These calculated values have been blurred a little, so none is exact

approximate HSE06 predicts that a F atom occupying an O site next to a H atom at an interstitial site in wurtzite BeO (space group P63mc) has a distance of the +2/0 level below the conduction band of 5.74 eV. approximate HSE06 predicts that O on N's site next to a vacancy of N in Si2N2O (space group Cmc21) (remark: O_N–v_N(+4) can rearrange into a lower defect; O_N–v_N(+4) may not be converged; at or just beyond a band edge in HSE06) has a transition level above valence band (+4/+2) of -0.42 eV. approximate HSE06 gives the interstitial F atom with charge -1 in tetragonal ZrO2 (remark: With this defect the whole of the smaller supercell can distort from the tetragonal structure, and fall in r2SCAN by 0.4 eV) a long-range migration barrier (in all three dimensions) of 1.17 eV. approximate HSE06 predicts that mobile interstitial Ga in charge state +3 in α-Al2O3 has a migration barrier (in all three dimensions) of 2.43 eV. approximate HSE06 gives a P atom occupying a Si site next to a vacant O site in α-quartz SiO2 (space group P3221) an energy released by the reaction P_Si(0) + v_O(0) → P_Si–v_O(0) of 1.47 eV. approximate HSE06 predicts that Sr on Hf's site next to interstitial H in monoclinic HfO2 (space group P21/c) (remark: the host may rearrange around Sr_Hf–H_i(+2); a lower state of Sr_Hf–H_i(+2) may be missing; the host may rearrange around Sr_Hf–H_i(+1)) has a +2/+1 level below the conduction band minimum of 5.53 eV. approximate HSE06 predicts that a Ti atom occupying a Mo site beside P replacing a S atom in bulk 2H-MoS2 has a binding energy associated with P_S(-1) + Ti_Mo(-1) → P_S–Ti_Mo(-2) of -0.59 eV. approximate r2SCAN predicts that interstitial Pt diffusion in InP (space group F-43m) (zinc-blende, charge +1, unpaired electrons: 1) has a migration barrier (in all three dimensions) of 1.65 eV.